Crystal	Symmetry	Theory	Photon energy at which the direct absorption coefficient reaches 10 μm⁻¹ [eV]
Bi₆CaO₂₀P₄	P1	ML-r2SCAN shifted to the HSE06 gap	5.3
C₆H₁₃IO₄	P2/c	ML-r2SCAN+rVV10 shifted to the HSE06 gap	6.0
AgTl₂IBr₃Cl₃	P-1	ML-r2SCAN+rVV10 shifted to the HSE06 gap	1.7
C₆H₁₀Y₂Na₂O₁₀Se₂Zn	P2₁/c	ML-r2SCAN+rVV10 shifted to the HSE06 gap	5.2